Estimates, from a fitted model

Columns: ML-estimated effective electron mass [m0]; ML-estimated formation enthalpy [eV/atom]; ML-estimated Debye temperature [K]; ML-estimated volume per atom [Å³/atom]
Na$_3$ZrCl$_7$: 6.0 -2.12 218 25.5
CoI3: 4.9 -0.26 122 33.9
In$_{0.11}$Ga$_{0.89}$N: 0.19 -0.63 583 11.89
ordered InSb$_{0.5}$P$_{0.5}$: 0.038 -0.23 239 29.4
Cd0.94Sn0.06Se (Fm-3m): 0.18 -0.64 211 24.1
NaSr$_4$VAu$_2$O$_{10}$: 2.9 -2.24 324 14.37
EuBr$_3$ (europium(III) bromide) (#148): 5.7 -2.01 140 31.4
Pt4SeO3: 1.0 -0.37 231 14.08
NaCdSb: 0.15 -0.38 179 27.0
ScAlZn$_2$O$_5$: 0.48 -2.86 562 11.18
Cl$_4$N$_5$: 3.0 0.25 155 21.3
BiSnBr: 0.19 -0.45 134 33.2
Ba$_3$In$_3$P$_5$: 0.37 -0.86 244 28.7
Rb$_2$HfI$_6$: 1.2 -1.41 108 42.3
ordered Rb$_{0.5}$Na$_{0.5}$Br: 0.37 -1.95 165 33.9
Ca2C: 0.33 -0.19 379 22.7
Zn0.9Mg0.1SiAs2: 0.29 -0.26 340 21.6
Ca$_6$FeSi$_2$C$_4$: 1.0 -0.34 422 19.31
In$_{0.56}$Ga$_{0.44}$N: 0.11 -0.34 469 13.50